compound & symmetry & method & splitting of the top two valence bands [eV] \\
\hline
Re$_{6}$ZnRb$_{3}$Se$_{12}$ & P-1 & ML-r2SCAN & 0.014 \\
Mo$_{4}$LaPb$_{3}$O$_{15}$N & P1 & ML-r²SCAN+rVV10 & 0.116 \\